Estimated by a model fitted to DFT

Task: estimate the estimated HSE06 result for Y on Al's site next to interstitial Ni in α-Al2O3 (space group R-3c).
Answer: E_bind ((Y(Al)–Niᵢ)[+3] formed from Y(Al)[0] + Niᵢ[+3], energy released on pairing) 0.31 eV